# Values estimated by a neural network for possibly hypothetical materials

amorphous P2O5/PbO-doped SiO2 (7 mol% P2O5 and 4.3 mol% PbO)
functional: ML-r2SCAN+rVV10
remark: a learned potential made the glass
formation energy: -2.83 eV per atom

Ag(001) on PbWO4(001) (scheelite structure)
functional: ML-r2SCAN+rVV10 with HSE06 band edges
n-type Schottky barrier: 1.09 eV

a-HfSiO4 covered by TiSn
functional: ML-r2SCAN meta-GGA
remark: a learned potential made the glass; this method failed a lab check
gate electrode EWF: 4.25 eV

Hg0.375Cd0.125Mg0.5Te/HgMgTe (56.25% Hg) heterojunction on CdTe(001)
functional: ML-HSE06 + spin-orbit coupling
remark: this method failed a lab check
conduction-band offset (second layer minus the first layer): -0.24 eV

a-ZrO2 covered by Sc3Ir
functional: ML-r2SCAN meta-GGA
remark: a learned potential made the glass
ideal work of separation with unrelaxed surfaces: 4.16 J m⁻²

NdS2 (100) on an orthorhombic AlF3 (010) substrate
functional: ML-r2SCAN+rVV10
remark: this method failed a lab check
ideal work of separation: 0.75 J m⁻²

Ge/Si0.78125Ge0.125Sn0.09375 heterojunction on Si(001)
functional: ML-HSE06 + spin-orbit coupling
remark: this method failed a lab check
valence-band offset (first layer minus the second layer): 0.55 eV

AlGaAs (56.25% Al)/In0.125Ga0.875As0.125Sb0.875 heterojunction on InP(001)
functional: ML-HSE06 + spin-orbit coupling
remark: this method failed a lab check
valence-band offset (first layer minus the second layer): -0.96 eV